Sr3Cd2P2Se2 (R-3m)
functional: ML-r2SCAN+rVV10
remark: without LO-TO splitting
highest Γ-point phonon frequency: 260 1/cm

Sr(NF6)2 (P-4m2)
functional: ML-r2SCAN+rVV10
remark: without LO-TO splitting
highest Γ-point phonon frequency: 1141 1/cm

Ac2HfO5 (Cmcm)
functional: ML-DFT (r2SCAN)
remark: without LO-TO splitting
highest Γ-point phonon frequency: 677 1/cm

orthorhombic Cu1 Nd2 O4 (No. 64)
functional: ML-PBEsol+U
remark: without LO-TO splitting
highest Γ-point phonon frequency: 613 1/cm

monoclinic Ag1 F6 Lu1 Rb2 (No. 14)
functional: ML-hybrid DFT (HSE06)
remark: without LO-TO splitting
highest Γ-point phonon frequency: 506 1/cm

orthorhombic Al1 Ba1 Ge4 N5 O3 (No. 36)
functional: ML-DFT (r2SCAN)
remark: without LO-TO splitting
highest Γ-point phonon frequency: 968 1/cm

K4CrCuP2O10 (P21)
functional: ML-DFT (r2SCAN)
remark: without LO-TO splitting
highest Γ-point phonon frequency: 1110 1/cm

tetragonal Ba1 Cu2 Mn1 O4 (No. 121)
functional: ML-DFT (r2SCAN)
remark: without LO-TO splitting
highest Γ-point phonon frequency: 595 1/cm

rhombohedral Mg1 O6 Pd1 Y2 (No. 148)
functional: ML-DFT (r2SCAN)
remark: without LO-TO splitting
highest Γ-point phonon frequency: 663 1/cm

FrH3PO3F (P21/c)
functional: ML-DFT (r2SCAN)
remark: without LO-TO splitting
highest Γ-point phonon frequency: 2848 1/cm

orthorhombic H2 Np2 S1 Te1 (No. 20)
functional: ML-DFT (r2SCAN)
remark: without LO-TO splitting
highest Γ-point phonon frequency: 1051 1/cm

rhombohedral Co1 Hf1 La2 O6 (No. 148)
functional: ML-PBEsol+U
remark: without LO-TO splitting
highest Γ-point phonon frequency: 697 1/cm

hexagonal N17 Sc7 W2 Zn9 (No. 194)
functional: ML-DFT (r2SCAN)
remark: without LO-TO splitting
highest Γ-point phonon frequency: 833 1/cm

orthorhombic Ba2 Ge1 O4 (No. 62)
functional: ML-r2SCANh
remark: without LO-TO splitting
highest Γ-point phonon frequency: 785 1/cm

rhombohedral Cu4 Fe1 Ni3 O1 Se8 (No. 146)
functional: ML-DFT (r2SCAN)
remark: without LO-TO splitting
highest Γ-point phonon frequency: 375 1/cm

CdSnSbP (P1)
functional: ML-r2SCAN+rVV10
remark: without LO-TO splitting
highest Γ-point phonon frequency: 330 1/cm

monoclinic Cs3 Np1 Se6 U2 (No. 12)
functional: ML-r2SCAN+rVV10
remark: without LO-TO splitting
highest Γ-point phonon frequency: 172 1/cm

monoclinic Cu3 Hf1 (No. 8)
functional: ML-DFT (r2SCAN)
remark: without LO-TO splitting
highest Γ-point phonon frequency: 250 1/cm

tetragonal Al1 La1 N1 (No. 129)
functional: ML-DFT (r2SCAN)
remark: without LO-TO splitting
highest Γ-point phonon frequency: 575 1/cm

monoclinic Ac1 Ca1 Fe1 O6 Sb1 (No. 4)
functional: ML-r2SCAN+U
remark: without LO-TO splitting
highest Γ-point phonon frequency: 692 1/cm

Ca5FeCuSiO10 (C2/c)
functional: ML-PBEsol+U
remark: without LO-TO splitting
highest Γ-point phonon frequency: 839 1/cm

hexagonal Cu1 Ge1 S7 Y3 (No. 173)
functional: ML-DFT (r2SCAN)
remark: without LO-TO splitting
highest Γ-point phonon frequency: 428 1/cm

Tl2CdMnF6 (Fm-3m)
functional: ML-r2SCAN+U
remark: without LO-TO splitting
highest Γ-point phonon frequency: 465 1/cm

hexagonal Cs1 Sc1 Se1 Te1 (No. 186)
functional: ML-r2SCAN+rVV10
remark: without LO-TO splitting
highest Γ-point phonon frequency: 257 1/cm

trigonal O6 Sb1 Sr1 Ta1 (No. 163)
functional: ML-DFT (r2SCAN)
remark: without LO-TO splitting
highest Γ-point phonon frequency: 727 1/cm

triclinic Al1 S3 Si1 (No. 2)
functional: ML-r2SCAN+rVV10
remark: without LO-TO splitting
highest Γ-point phonon frequency: 604 1/cm

tetragonal C6 Mn2 Mo1 Ti1 Y4 (No. 141)
functional: ML-DFT (r2SCAN)
remark: without LO-TO splitting
highest Γ-point phonon frequency: 800 1/cm

hexagonal As1 C2 Hf4 S1 (No. 187)
functional: ML-DFT (r2SCAN)
remark: without LO-TO splitting
highest Γ-point phonon frequency: 568 1/cm

tetragonal Al1 Ba1 In1 Se4 (No. 125)
functional: ML-r2SCAN+rVV10
remark: without LO-TO splitting
highest Γ-point phonon frequency: 385 1/cm

tetragonal Hf5 Si3 (No. 140)
functional: ML-DFT (r2SCAN)
remark: without LO-TO splitting
highest Γ-point phonon frequency: 391 1/cm

orthorhombic Ba5 Hf5 Na1 Nb1 O18 (No. 47)
functional: ML-DFT (r2SCAN)
remark: without LO-TO splitting
highest Γ-point phonon frequency: 831 1/cm

PbSc2Se4 (I-42d)
functional: ML-hybrid DFT (HSE06)
remark: without LO-TO splitting
highest Γ-point phonon frequency: 250 1/cm